SrSbAsS6 [P312], at 300 K
functional: ML-r2SCAN
frequency below which heat is carried (50%): 43 cm-1

NaGaO2 [R-3m], at 300 K
functional: ML-r2SCAN
frequency below which heat is carried (50%): 120 cm-1